Estimated by a model fitted to DFT

Task: estimate the ML-r2SCAN result for vacancy-assisted Ti on Si sites (with V_Si) in CoSi2 (fluorite-type).
Answer: migration barrier 2.04 eV

Q: What does surrogate HSE06 give for the B_Al-F_O complex in sapphire (Al2O3) (remark: shallow levels aren't counted)?
A: The +1/-1 level relative to the VBM is 6.65 eV.

Task: estimate the ML-estimated HSE06 result for Be at a site normally held by Ga as a nearest neighbour of As on the Ga sublattice in beta-Ga2O3 (C2/m).
Answer: binding energy (positive if they attract) (As_Ga(0) + Be_Ga(-1) → As_Ga–Be_Ga(-1)) 0.14 eV

Q: What does ML-estimated HSE06 give for the C_Zn-Y_Zn pair in zinc-blende ZnSe?
A: The binding energy (positive if they attract) (C_Zn(0) + Y_Zn(+1) → C_Zn–Y_Zn(+1)) is 0.56 eV.